This document contains no calculations or measurements, only machine-learned estimates of what each named method would give. Some random noise has been added.

Checked the estimated DFT (r2SCAN) interfacial segregation energy for an interstitial hafnium atom where a-Y0.6B0.4O1.5 meets Si(100) (remark: an idealized interface; a learned potential made the glass) and got about -1.2 eV.
For the segregation energy (final minus initial energy as the dopant leaves the semiconductor interior for the best interface site) for the Mn_i defect sitting between the ZrVSi film and the Si(110) surface (remark: an idealized interface), the estimated DFT (r2SCAN) value is -1.7 eV.
[estimated DFT (r2SCAN)] The dopant segregation energy for the boron interstitial placed at the ZrSi-on-Si(110) interface (remark: an idealized interface) is about -3.3 eV.
The segregation energy (best interface site versus semiconductor bulk, negative values favour pile-up) for a single antimony atom replacing Si placed at the TaRh3-on-Si(110) interface (remark: an idealized interface), according to estimated DFT (r2SCAN), is -1.27 eV.
For one iron atom in an interstitial position where Nb3Ir (relaxed from COD 4124664) meets Si(111) (remark: an idealized interface), estimated DFT (r2SCAN) gives the best-site segregation energy as -1.8 eV.
